Surrogate-model predictions for known or invented materials

When Ti15PdS32 (R3m) is calculated with ML-r²SCAN, the ΔEf is -1.4 eV atom⁻¹.
We ran ML-r²SCAN on MgFe2Sn12P9Pb6 (P-6) and found that its ΔEf is 0.0 eV atom⁻¹.
When Zr₈In₂Fe₇Rh₄ (Fm3̄m, no. 225) is calculated with ML-r²SCAN, the ΔEf is -0.4 eV atom⁻¹.
We ran ML-r²SCAN on Fe3Ni3Ge2 (R3m) and found that its ΔEf is -0.1 eV atom⁻¹.
When PH₄Na₂Tl₃Be₂InAlF₁₄ (P1, no. 1) is calculated with ML-r²SCAN, the ΔEf is -2.4 eV atom⁻¹.
We ran ML-r2SCAN+D4 on Ag2PdF4 (I4/mmm) and found that its ΔEf is -1.3 eV atom⁻¹.
We ran ML-r²SCAN on Ti₃Mn₈Be (Cm, no. 8) and found that its ΔEf is -0.1 eV atom⁻¹.
We ran ML-r2SCAN+rVV10 on Cs₃MnCrO₈ (R3m, no. 160) and found that its ΔEf is -1.9 eV atom⁻¹.
When Zr₄N (Pm3̄m, no. 221) is calculated with ML-r²SCAN, the ΔEf is -0.8 eV atom⁻¹.
When CuNb₂Te₄ (C2/m, no. 12) is calculated with ML-r²SCAN, the ΔEf is -0.4 eV atom⁻¹.
When CsBa₃UCdPo₆ (I4/mmm, no. 139) is calculated with ML-r2SCAN+rVV10, the ΔEf is -1.3 eV atom⁻¹.
We ran ML-r²SCAN on BaCaSbF (P4/nmm, no. 129) and found that its ΔEf is -2.4 eV atom⁻¹.
When MnFeCu₆ (P4/mmm, no. 123) is calculated with ML-r²SCAN, the ΔEf is 0.0 eV atom⁻¹.
We ran ML-r2SCAN+rVV10 on Ir₂Si (P3̄m1, no. 164) and found that its ΔEf is -0.5 eV atom⁻¹.
When Li3Ti3VPt4Al4 (P2/c) is calculated with ML-r2SCAN+rVV10, the ΔEf is -0.9 eV atom⁻¹.
We ran ML-r2SCAN+U+rVV10 on Cd₂GeO₄ (cadmium orthogermanate) (I4₁/a, no. 88) and found that its ΔEf is -1.6 eV atom⁻¹.